At the ML-r²SCAN+rVV10 level, Bi₂SnSe₄(101̄10) surface (R3̄m, No. 166) (from the bulk band edges) shows an ionization potential (IP) of 4.9 eV.
According to ML-r²SCAN+rVV10 with HSE06 band edges, monolayer InSe on Cu(110) (remark: this method failed a lab check) has an n-type SBH of 0.2 eV.
At the ML-r²SCAN+rVV10 level, CoGa₂S₄ in bilayer form (remark: this method failed a lab check) shows a work of separation W_sep of 0.28 J/m².
According to ML-HSE06, InGa2O3N (Ima2) has a formation energy from the elements of -1.4 eV atom⁻¹.
According to ML-r²SCAN+U, Ca₃MgTe₄Os₈O₃₂ (P222₁, No. 17) has a conduction-band effective mass of 4 m_0.
According to ML-r²SCAN+U, SnOF2 (P21/c) (remark: without LO-TO splitting) has an ω_max(Γ) of 815 cm⁻¹.
According to ML-r²SCAN with HSE06 band edges, V₃Si deposited on ZnSe(001) (remark: this method failed a lab check) has an n-type SBH of 1.3 eV.
According to ML-r2SCAN, amorphous Sc58Al42 oxide (remark: a learned potential made the glass) has a static relative permittivity ε_r of 15.
According to ML-r2SCAN, PtRu on amorphous HfO2 with 2 O/nm² between them (remark: a learned potential made the glass) has a work of separation with slabs frozen at the interface geometry of 2.1 J/m².
According to ML-r²SCAN+rVV10, Al(111)/Sb₂O₃(100) (valentinite structure) (remark: this method failed a lab check) has a W_sep of 0.3 J/m².
According to ML-r2SCAN, GeTeH₂(010) surface (Pna2₁, No. 33) has a surface formation energy of 0.1 J/m².
According to ML-r2SCAN, KNaTa₂Si₄O₁₄ (Pc, No. 7) (for T = 300 K) has a κ_lat without phonon-isotope scattering of 1.5 W/m-K.
According to ML-r²SCAN+rVV10 with HSE06 band edges, Ni(001)/Sc₂Si₂O₇(111) (thortveitite structure) has an n-type SBH of 2.2 eV.
According to ML-r²SCAN+U+rVV10, Li₂FeF₄ (I4/m, No. 87) has an estimated energy band gap of 3.4 eV.
At the ML-r²SCAN+rVV10 level, Fm-3m BaO(100) on Pm-3m BaSnO3(110) (remark: this method failed a lab check) shows a W_sep of 0.6 J/m².
At the ML-r²SCAN with HSE06 band edges level, a nickel-on-magnesium substitution in Mg₂C (Fm3̄m, No. 225) (in the growth environment that most promotes this defect) (remark: further charges may be stable) shows a formation energy with the Fermi level at midgap of 2.0 eV.